Estimates from a network trained on simulations for possibly hypothetical materials (not first-principles results)

Formula & Space group & System & Method & Result \\
\hline
Ba₃O₉SnTi₂ & P3̄m1 & - & ML-r2SCAN & hole effective mass mh* in the (001) plane 1.90 m0 \\
Ba₃CoMnO₆ & R3̄c & 300 K & ML-r²SCAN+U & percentage contribution of tunneling to thermal conductivity 10.6 \\
Pd₁₂TiV₃ & P4/mmm & - & ML-r2SCAN & ε″ (interband, 2 eV) 36.8 \\
Ba₂CoNiSe₆ & Pca2₁ & - & ML-r²SCAN+U & minimum plasma energy ħω_p 0.66 eV \\
N₅Sc₄W & I4 & - & ML-r2SCAN & ε″ (interband, 5 eV) 6.80 \\
CoF₁₈Fe₃Li₃Sb₂ & Pm & - & ML-r²SCAN+U & separation of the two highest valence bands in the VBM spin channel 0.240 eV \\
CoAl(110) on corundum-structured In₂O₃(112̄0) & - & - & ML-r²SCAN+rVV10 & equilibrium interfacial distance d0 1.17 Å \\
Mg4Ag3Sn & P4/mmm & - & ML-r2SCAN & ε″ (interband, 1.5 eV) 28.4 \\